Estimates, from a fitted model

Columns: ML-estimated high-frequency dielectric constant; ML-estimated average volume per atom [Å³]; ML-estimated bandgap [eV]; ML-estimated Young's modulus E [GPa]; ML-estimated room-temperature thermal conductivity [W/(cm K)]
FeC2 = 13.1 8.4 1.37 300 0.477
Al0.12Ga0.38In0.5As = 11.0 25 1.00 90 0.050
MnF [F-43m, cubic] = 3.59 13.8 3.79 76 0.059
ZrPI = 8.4 28 1.09 49 0.0361
SrP3O8 = 2.56 13.1 7.74 75 0.0210
Pb1.83Mg0.97Nb1.03O6.39 = 5.4 12.9 2.69 150 0.0139
Ca0.8Sr0.2F2 = 2.07 14.0 10.94 100 0.0426
Rb4GaSe2Cl15 = 3.25 29 2.85 17 0.0054
Cs2ZrI6 = 4.06 44 2.30 16 0.00463
Ba0.1Pb0.9F2 = 3.15 17.4 5.54 56 0.0084
Sr2Ni2Fe12O22 = 5.4 10.9 1.80 170 0.050
MnBi0.33Sb1.67Te4 = 29.8 30 0.17 44 0.0108
CeV2O7 = 4.01 15.3 2.35 65 0.0261
MnCo2Se3 = 11.2 19.1 1.11 64 0.0262